Q: What does ML-r2SCAN give for C9 Ge5 Hf8 Si6 Zr12 (Fdd2)?
A: The vibrational free energy (298 K) is 15 meV/atom.

Task: estimate the ML-r2SCAN result for Cu5 La4 Nb1 Sb12 V1 (R-3m).
Answer: transverse sound speed 2.28 km/s

Q: What does ML-r2SCAN give for Ti2Zn2InIr2Pd (P-62m)?
A: The mean sound speed is 2.27 km/s.

Q: What does ML-r²SCAN+U shifted to the HSE06 gap give for Ca2Mn4V3Co4O21 (P-1)?
A: The Abbe number is 10.6.

Task: estimate the ML-r2SCAN result for Al2 In10 Pt3 Zn9 (P-6m2).
Answer: interband ε2 (1.5 eV) 42.8

Task: estimate the ML-r2SCAN result for Be2 In1 N5 Si2 (P2₁).
Answer: strongest infrared line 779 cm-1

Q: What does ML-r2SCAN give for Ba1 C1 Nb2 O3 (I4/mmm)?
A: The volume is 13.8 Å³ per atom.

Task: estimate the ML-r²SCAN+rVV10 result for Co1 Cu1 Te3 (R-3m).
Answer: sunlight absorbed by an opaque piece 43.9 %

Q: What does ML-HSE06 give for CePuMg2F12 (C2/m)?
A: The electron density of states mass is 10.1 m_e.

Q: What does ML-r2SCAN give for Ag2 Cl5 Eu2 F3 Zn1 (C2/m)?
A: The magnetisation is 0.617 T.

Q: What does ML-r2SCAN give for Al1 Ge1 Li1 (Pnma)?
A: The Young's modulus is 114 GPa.

Q: What does ML-r²SCAN+rVV10 give for Ca5Y3S8 (P4/mbm)?
A: The rms Fermi velocity is 6.85 ×10⁵ m/s.